Output of a DFT surrogate for real and hypothetical materials.

amorphous Hf92Ni8 oxide was studied in ML-r2SCAN+rVV10 (remark: a learned potential made the glass), where its material density equals 9.4 g/cm3. An isolated Ge impurity in titanium in P63/mmc was studied in ML-r²SCAN, where its enthalpy of dissolution of the solute from its elemental form equals -1.4 eV.